Rough figures, taken from calculations and perturbed at random

formula; symmetry; system; functional; E_b for neutral pair from neutral constituents (positive if bound) [eV]
4H-SiC; P63mc; Al on Si's site next to P on Si's site; approximate HSE06 hybrid DFT; 3.72